A fitted model's guesses (not calculations):

## Na6SbN(201) surface [Cmme]
ML-r²SCAN+rVV10 results
IP: 2.5 eV

## YMnGe3 (yttrium manganese germanide) [P63/mmc]
ML-r²SCAN results
average linear thermal expansion coefficient at room temperature: 17 ppm/K